Properties predicted by machine learning for known or invented materials (not simulated directly).

compound & method & remark & electron injection barrier [eV] \\
\hline
Sc$_{2}$Pt contact to Si(001), with segregated Ge & ML-r²SCAN with HSE06 band edges & this method failed a lab check & 0.2 \\